These calculated values have been blurred a little, so none is exact

Formula; System; Theory; Remark; Result
corundum (Al2O3); C_Al substitutional defect immediately neighbouring a single Zn atom replacing Al; approximate HSE06; -; +1/0 ionization level above the VBM 1.31 eV
4H-SiC; B substituting for C next to substitutional S on the C sublattice; approximate HSE06; -; position of the 0/-1 level above the VBM 3.37 eV
monoclinic HfO2; F on the O site next to a Sr atom occupying a Hf site; approximate HSE06; the host may rearrange around F_O–Sr_Hf(+1); thermodynamic charge transition level (+1/-1) from the valence band 0.53 eV